Output of a DFT surrogate for real and hypothetical materials (not simulated directly):

Formula; Space group; Case; Theory; Result
Ca2Ge; Fm-3m; temperature: 300; ML-r2SCAN; direction-averaged phonon thermal conductivity of the isotopically pure crystal at 300 K from the Boltzmann transport equation with r2SCAN 7 W m⁻¹ K⁻¹
KSrPb2Hf2TiTaS12; Pm, No. 6; -; ML-HSE06; predicted VBM–CBM gap 1.1 eV